These calculated values have been blurred a little, so none is exact

1. diamond cubic Si (space group Fd-3m, No. 227), Al_Si-F_i: approximate HSE binding energy (positive if they attract) (Al_Si(-1) + F_i(+1) → Al_Si–F_i(0)) 1.29 eV
2. zinc-blende AlAs, silicon–vacancy pair moving on the aluminum sublattice, q = -2: approximate r²SCAN migration barrier (in all three dimensions) 2.37 eV
3. ordered Hf0.5Zr0.5O2 (space group Pc, No. 7), Sr_Hf-V_O, chemically ordered alloy: approximate HSE (remark: the host may rearrange around Sr_Hf–v_O(+2)) transition level above valence band (+2/0) 0.96 eV
4. 4H-SiC, C_Si-H_i: approximate HSE binding energy (positive if they attract) (C_Si(0) + H_i(-1) → C_Si–H_i(-1)) 0.56 eV
5. m-ZrO2, Ca_Zr-Ge_Zr: approximate HSE binding energy (positive if they attract) (Ca_Zr(-2) + Ge_Zr(0) → Ca_Zr–Ge_Zr(-2)) 0.43 eV
6. hafnon (HfSiO4), La_Hf-H_i: approximate HSE transition level above valence band (+2/+1) 0.26 eV
7. zinc-blende GaAs (space group F-43m, No. 216), As_Ga-Be_Ga: approximate HSE binding energy (positive if they attract) (between neutral defects) 0.62 eV
8. monoclinic HfO2, Mg_Hf-Sn_Hf: approximate HSE transition level above valence band (0/-2) 1.77 eV
9. w-AlN, N_i-N_i: approximate HSE transition level above valence band (+2/+1) 1.99 eV
10. corundum (Al2O3), Ge_Al-V_Al: approximate HSE (remark: Ge_Al–v_Al(-4) may not be converged; Ge_Al–v_Al can rearrange into a lower defect) transition level above valence band (-2/-4) 7.05 eV
11. zinc-blende GaP (space group F-43m), S on P's site next to S on P's site: approximate HSE (remark: the host may rearrange around S_P–S_P(0)) binding energy (positive if they attract) (S_P(+1) + S_P(+1) + 2 e⁻ → S_P–S_P(0)) 0.88 eV
12. 2H-WSe2, P_Se-V_W: approximate HSE (remark: P_Se–v_W(-3) may not be converged; P_Se–v_W can rearrange into a lower defect) binding energy (positive if they attract) (P_Se(-1) + v_W(-2) → P_Se–v_W(-3)) -0.48 eV
13. zinc-blende BAs, Si_B-V_B: approximate HSE transition level below conduction band (-1/-2) 0.57 eV
14. rutile SnO2, In_Sn-In_Sn: approximate HSE binding energy (positive if they attract) (In_Sn(0) + In_Sn(0) → In_Sn–In_Sn(0)) 0.73 eV
15. bixbyite In2O3, Ga_In-Zn_In: approximate HSE transition level above valence band (0/-1) 0.86 eV
16. ZB InP, Be_In-V_In: approximate HSE (remark: Be_In–v_In can rearrange into a lower defect; v_In can rearrange into a lower defect) binding energy (positive if they attract) (Be_In(-1) + v_In(-2) → Be_In–v_In(-3)) -0.61 eV
17. zinc-blende Si0.5Ge0.5, P_Si-Sb_Si, chemically ordered alloy: approximate HSE (remark: at or just beyond a band edge in HSE06) transition level above valence band (+1/0) 1.6 eV
18. monoclinic Ga2O3, Al_Ga-Ti_Ga: approximate HSE binding energy (positive if they attract) (Fermi level at mid-gap) 0.15 eV
19. wurtzite GaN (space group P6_3mc, No. 186), Li_Ga-O_N: approximate HSE binding energy (positive if they attract) (Li_Ga(0) + O_N(+1) → Li_Ga–O_N(+1)) 0.82 eV
20. zinc-blende ZnSe, tin diffusing interstitially, q = 0: approximate r²SCAN migration barrier (in all three dimensions) 0.86 eV
21. fluorite-type CaF2, tantalum diffusing interstitially, q = +2, unpaired electrons: 1: approximate r²SCAN migration barrier (in all three dimensions) 3.01 eV
22. cubic Sc2O3, V_O-V_O: approximate HSE transition level above valence band (0/-1) 5.49 eV
23. low quartz (SiO2), Hf_Si-Hf_Si: approximate HSE transition level above valence band (+1/0) -0.1 eV
24. 2H-WS2 (space group P6_3/mmc, No. 194), C_S-V_S: approximate HSE binding energy (positive if they attract) (C_S(-1) + v_S(0) → C_S–v_S(-1)) 0.65 eV